Estimates, from a fitted model

For each compound: ML-estimated Debye temperature [K]; ML-estimated mean atomic volume [Å^3]; ML-estimated highest optical phonon frequency [cm^-1]
HfPH is 445, 12.88, 1038
Ca2NiCoO2 is 409, 14.54, 547
CrPZn2 is 363, 14.92, 383
TiBi2 is 205, 24.1, 210
SiTe1.67S0.33 is 144, 31.5, 504
Pr7Si7Co6 is 303, 19.47, 354
Cs3InP1.4As0.6 is 127, 39.0, 295
HgCu2SnS2Se2 is 217, 22.6, 325